Estimates for ideal, clean interfaces

We ran ML-estimated r²SCAN+rVV10 on Rh(111) on MgCO3(10−14) (calcite structure) (remark: this method failed a lab check: a work of adhesion's change between two substrates) and found that its work of separation is 0.64 J/m^2.
When orthorhombic TiGe2(010) deposited on cubic VTc(111) is calculated with ML-estimated r²SCAN+rVV10, the work of separation is 4.32 J/m^2.
We ran ML-estimated r²SCAN+rVV10 on Pm-3m PaIr3(110) on Cmcm TiSi2(010) and found that its work of separation is 4.84 J/m^2.
When P63/mmc Ru(10-10) on C2/m TaSb2(001) is calculated with ML-estimated r²SCAN+rVV10, the work of separation is 4.49 J/m^2.
We ran ML-estimated r²SCAN+rVV10 on P4/mmm NbIr(100) on P6422 TaSi2(10-10) and found that its work of separation is 4.56 J/m^2.
When the Sr-ended SrZrO3(010) (orthorhombic perovskite type)/Cu3Au(111) interface is calculated with ML-estimated r²SCAN+rVV10 (remark: this method failed a lab check: a work of adhesion's change between two substrates), the work of separation is 0.95 J/m^2.
We ran ML-estimated r²SCAN+rVV10 on cubic FeRh(100) deposited on cubic NiAl(110) and found that its work of separation is 3.72 J/m^2.
When P63/m Ti3Se4(10-10) on Fm-3m SrF2(110) is calculated with ML-estimated r²SCAN+rVV10 (remark: this method failed a lab check: work of separation), the work of separation is 0.75 J/m^2.
When hexagonal YSi2(10-10) deposited on hexagonal Hf5Al3N(10-10) is calculated with ML-estimated r²SCAN+rVV10, the work of separation is 2.64 J/m^2.
When hexagonal HfB2(11-20) deposited on tetragonal Ir3Si(001) is calculated with ML-estimated r²SCAN+rVV10, the work of separation is 5.11 J/m^2.
We ran ML-estimated r²SCAN+rVV10 on Pm-3m HfIr3(111) on P21 Te2O5(001) (remark: this method failed a lab check: work of separation) and found that its work of separation is 1.9 J/m^2.
When cubic TbHg(110) deposited on cubic YH2(111) is calculated with ML-estimated r²SCAN+rVV10, the work of separation is 1.6 J/m^2.
When the Sr-ended SrVO3(001) (cubic perovskite type)/Ni(001) interface is calculated with ML-estimated r²SCAN+rVV10 (remark: this method has passed no lab check, and failed one on pairs that react), the work of separation is 1.38 J/m^2.
When Im-3m K(100) on P2/c GdTaO4(001) is calculated with ML-estimated r²SCAN+rVV10 (remark: this method failed a lab check: work of separation), the work of separation is 0.79 J/m^2.
We ran ML-estimated r²SCAN+rVV10 on tetragonal NbAs(001) deposited on cubic LiZnP(110) (remark: this method failed a lab check: work of separation) and found that its work of separation is 2.67 J/m^2.
When the B-ended NbB2(0001) (aluminium diboride type)/NiAl(110) interface is calculated with ML-estimated r²SCAN+rVV10 (remark: this method has passed no lab check, and failed one on pairs that react), the work of separation is 3.33 J/m^2.